Machine-learning estimates, not calculations

Formula  Space group  Case  Functional  Remark  Result
InGaZnO4  P2/m  Sn-P pair (Sn_{Ga}–P_{Zn}), an ordered alloy  ML-HSE06 hybrid DFT  -  E_b for neutral pair from neutral constituents (isolated defects minus complex) -0.15 eV
monoclinic HfO2  P21/c  Y on Hf's site next to interstitial O  ML-estimated HSE06 hybrid DFT  shallow levels aren't counted  (−3/−1) CTL above the VBM 2.69 eV
θ-Al2O3  -  Cl-Be pair (Cl_{i}–Be_{Al})  ML-predicted HSE06 hybrid DFT  shallow levels aren't counted  (−2/−1) CTL above the VBM 4.75 eV
CdTe  F-43m  Pd migration by the interstitial mechanism, zinc-blende, charge +2  ML-HSE06 hybrid DFT  -  migration barrier 0.8 eV
beta-Ga2O3  C2/m  P on O's site next to Y on Ga's site  estimated HSE06 hybrid DFT  shallow levels aren't counted  (0/+1) CTL above the VBM 2.7 eV
zincblende SiGe  -  P-O pair (P_{Ge}–O_{Si}), an ordered alloy  ML-estimated HSE06 hybrid DFT  -  E_b for E_F at the VBM (isolated defects minus complex) 0.34 eV
monoclinic ZrO2  -  vacancy-mediated Se diffusion on the O sublattice, q = 0  ML-r2SCAN meta-GGA  -  migration barrier 2.84 eV
4H-SiC  P63mc  Sc on Si's site next to interstitial H  surrogate HSE06 hybrid DFT  shallow levels aren't counted  (−2/0) CTL below the CBM 0.52 eV
zincblende GaP  F-43m  Sn-I pair (Sn_{Ga}–I_{P})  estimated HSE06 hybrid DFT  -  E_b for E_F at midgap (isolated defects minus complex) -1.04 eV
BN  F-43m  C on B's site next to Ga on B's site  surrogate HSE06 hybrid DFT  -  E_b for neutral pair from neutral constituents (isolated defects minus complex) 0.59 eV
rocksalt MgO  -  interstitial Ge (Ge_{i}) diffusion, q = +4  estimated r2SCAN meta-GGA  -  migration barrier 2.37 eV
wurtzite GaN  -  interstitial H (H_{i}) diffusion, q = -1  ML-estimated r2SCAN meta-GGA  -  migration barrier 1.6 eV
In2O3  Ia-3  Fe migration by the interstitial mechanism, bixbyite, charge +4  ML-r2SCAN meta-GGA  -  migration barrier 1.3 eV
rutile SnO2  P42/mnm  C-vacancy pair (C_{i}–V_{Sn})  ML-estimated HSE06 hybrid DFT  -  E_b for E_F at midgap (isolated defects minus complex) 5.08 eV
zincite (ZnO)  -  Si-N pair (Si_{O}–N_{O})  surrogate HSE06 hybrid DFT  -  E_b for N_{O}^{×} + Si_{O}^{••••} → (N_{O}-Si_{O})^{••••} (isolated defects minus complex) 2.55 eV
zincblende BAs  -  Ni-B pair (Ni_{i}–B_{As})  ML-estimated HSE06 hybrid DFT  shallow levels aren't counted  (−1/0) CTL above the VBM 0.48 eV